Machine-learning estimates, not calculations

- P4/nmm PrOCl(001) on Fd-3m ZnAl2O4(100): ML-estimated r2SCAN+rVV10 work per unit area to separate the interface into two free surfaces 1.5 J/m2
- P-3m1 HfS2(0001) on Cmc21 K2Se3(110): ML-estimated r2SCAN+rVV10 work per unit area to separate the interface into two free surfaces 0.27 J/m2
- Fm-3m TbTe(100) on Pm-3m PrMg(100): ML-estimated r2SCAN+rVV10 work per unit area to separate the interface into two free surfaces 1.28 J/m2
- B2 HoRh (100) on monoclinic Nb2Se3 (10-1): ML-estimated r2SCAN+rVV10 work per unit area to separate the interface into two free surfaces 2.21 J/m2
- orthorhombic MoP2 (111) on rhombohedral InGaZnO4 (11-20): ML-estimated r2SCAN+rVV10 (remark: this method failed a lab check: work of separation) work per unit area to separate the interface into two free surfaces 1.34 J/m2
- P4/mmm CoPt(001) on P63/mmc La(0001): ML-estimated r2SCAN+rVV10 work per unit area to separate the interface into two free surfaces 4.04 J/m2
- Cmmm Ta5B6(010) on Fm-3m PtIn2(111): ML-estimated r2SCAN+rVV10 work per unit area to separate the interface into two free surfaces 2.79 J/m2
- cubic Fe (100) on tetragonal Bi2O2Te (101): ML-estimated r2SCAN+rVV10 (remark: this method failed a lab check: work of separation) work per unit area to separate the interface into two free surfaces 1.62 J/m2
- P63/mmc Ru(10-11) on I41/a CaZnF4(101): ML-estimated r2SCAN+rVV10 (remark: this method failed a lab check: work of separation) work per unit area to separate the interface into two free surfaces 1.19 J/m2
- hexagonal Co (10-10) on orthorhombic SiSe2 (110): ML-estimated r2SCAN+rVV10 (remark: this method failed a lab check: work of separation) work per unit area to separate the interface into two free surfaces 0.8 J/m2
- hexagonal BN (0001) on cubic PbTe (100): ML-estimated r2SCAN+rVV10 work per unit area to separate the interface into two free surfaces 0.31 J/m2
- fcc Pt (100) on orthorhombic FeSe2 (001): ML-estimated r2SCAN+rVV10 (remark: this method failed a lab check: work of separation) work per unit area to separate the interface into two free surfaces 2.71 J/m2
- bcc Mo (110) on zircon-type TaBO4 (110): ML-estimated r2SCAN+rVV10 (remark: this method failed a lab check: work of separation) work per unit area to separate the interface into two free surfaces 2.32 J/m2
- cubic CdS (100) on cubic LaP (100): ML-estimated r2SCAN+rVV10 work per unit area to separate the interface into two free surfaces 1.2 J/m2
- L10 MnPt (110) on tetragonal La2O2Te (103): ML-estimated r2SCAN+rVV10 (remark: this method failed a lab check: work of separation) work per unit area to separate the interface into two free surfaces 1.4 J/m2
- film of Be (0001) on BN (110) (zinc blende type): ML-estimated r2SCAN+rVV10 (remark: this method failed its lab check) reversible work per unit area to separate the interface into two free surfaces 1.51 J/m2